According to ML-HSE06+SOC, the junction between Si1−xSnx (x = 0.125) and Si1−xSnx (x = 0.03125), strained to Si0.53125Ge0.46875 (001) (remark: this method failed a lab check) has a valence band step from Si0.96875Sn0.03125 to Si0.875Sn0.125 of 0.2 eV.
At the ML-DFT (r2SCAN) level, a Zr2Ge3Mg(100) slab [C2/m] shows a WF of 4.2 eV.
According to ML-DFT (r2SCAN), a Co3Si3NiSn3Te6(0001) slab [R-3] has a WF of 4.8 eV.
According to ML-hybrid DFT (HSE06), Sr2CoTeO6 [P21/c] has a predicted band gap Eg of 3.4 eV.
At the ML model of a dielectric-dependent hybrid+SOC level, the junction between PbHfxTi1−xO3 (x = 0.25) and NaSbO3, strained to SrTiO3 (001) (remark: this method failed a lab check) shows a conduction band step from PbHf0.25Ti0.75O3 to NaSbO3 of -1.1 eV.
At the ML-G0W0 with spin-orbit coupling level, MgCd2In4Al3SnSbN12 [P1] shows a predicted band gap Eg of 1.9 eV.
According to ML-r²SCAN+U, Tl2Ni3F8 [R-3m] has a mh of 2.3 m_0.
At the ML-r²SCAN+rVV10 with HSE06 band edges level, GeF2 (101) covered by Ag (110) (remark: this method failed a lab check) shows an n-type Schottky barrier of 1.9 eV.
According to ML-hybrid DFT (HSE06), a Rb2ZnSnO4(001) slab [P-4m2] (from the bulk band edges) has an ionization potential of 3.7 eV.
At the ML-r²SCAN+rVV10 level, glassy 44.3BaO–42HfO2–13.6Al2O3 (mol%) (remark: a learned potential made the glass) shows an energy of formation of -3.4 eV/atom.
At the ML-DFT (r2SCAN) level, glassy 70.9SiO2–26.6Bi2O3–2.5GeO2 (mol%) (remark: a learned potential made the glass) shows a static relative permittivity of 11.
According to ML-r²SCAN with HSE06 band edges, Cl on the O site (Cl(O)) in Ti3Sn7O20 [Cmmm] (remark: further charges may be stable) has a (+/0) CTL above the VBM of 3.2 eV.
According to ML-r²SCAN+U, BaMnF5 [C2/c] has a mh of 5 m_0.
According to ML-r²SCAN with HSE06 band edges, HfIr3 deposited on Ge (111) (remark: this method failed a lab check) has an n-type Schottky barrier of 0.6 eV.
At the ML-r²SCAN+rVV10 level, glassy 46MgO–42ZrO2–12PbO (mol%) (remark: a learned potential made the glass) shows a Young's modulus of 111 GPa.
According to ML-DFT (r2SCAN), ZrNi2Si2 deposited on 6H-SiC (000-1) has an interface energy of 1.7 J/m^2.
According to ML-hybrid DFT (HSE06), Gd2Ru2O7 [C2/m] has a predicted band gap Eg of 2.0 eV.
According to ML-r²SCAN+rVV10 with HSE06 band edges, Rh(001) on YAlO3(010) (orthorhombic perovskite structure) has an n-type Schottky barrier of 4.3 eV.
At the ML-hybrid DFT (HSE06) level, Ti4MoTe4 [I-4m2] shows a predicted band gap Eg of 0.0 eV.
According to ML-DFT (r2SCAN), MgNi3O6 [C2/m] has a predicted band gap Eg of 0.5 eV.
At the ML-r²SCAN+U and HSE06 level, Cs4Si4Ni5O18 [Cm] shows a static k value of 7.
At the ML-DFT (r2SCAN) level, the (102) surface of Nb3Tc [P4/mmm] shows a WF of 4.1 eV.
According to ML-DFT (r2SCAN), La2TiO4Te [Pbcm] (calculated at 300 K) has a κ_lat without phonon-isotope scattering of 3.2 W/m·K.
At the ML-r²SCAN, quasi-harmonic to first order level, La2WN4 [Pnma] shows an αV/3 at 300 K (r2SCAN) of 8 ppm/K.